Within ML-r2SCAN with HSE06's shift, a-Ta0.87Ge0.13O2.435 (remark: a learned potential made the glass; this method failed a lab check) is found to have an estimated Tauc optical gap of 4.74 eV.